Estimates only: a machine-learned model predicted what each named method would give, and no value below is a calculation or measurement. Some random noise has been added.

When the Ru(0001)/MoO2(010) (tugarinovite structure) interface after the addition of 1/2 ML of N (remark: not checked against measurements) is treated with surrogate r2SCAN, the work of separation is about 0.44 J/m².
For a system consisting of a film of Pb(111) on ZrO2(-111) (baddeleyite structure) with Al at a dose of 7.5e14 cm^-2 at the interface (remark: not checked against measurements), the surrogate r2SCAN relaxed separation energy per unit area is about 0.9 J/m².
What does surrogate r2SCAN give for the relaxed interfacial work of separation of an overlayer of Sb(0001) on A-type sesquioxide-type La2O3(0001) with 12.5 atoms of F per square nanometre at the buried interface (remark: not checked against measurements)? about 0.5 J/m².
The predicted work of adhesion (energy per area to part the interface into relaxed surfaces, leaving the impurity where the energy is lower) for SiO2(110) (rutile structure) coated with Au(001), with an amount of H equivalent to 0.42 ML at the boundary (remark: this method failed a lab check: a work of adhesion's change between two substrates), using surrogate r2SCAN+rVV10, is 0.48 J/m².
Method: surrogate r2SCAN+rVV10; property: work of separation (relaxed, with the impurity staying on whichever surface gives the lower energy); structure: the Ta(110)-on-rock salt-type MgO(110) interface carrying 4.6 H atoms per square nanometre (remark: this method failed a lab check: a work of adhesion's change between two substrates); value: 1.9 J/m2.
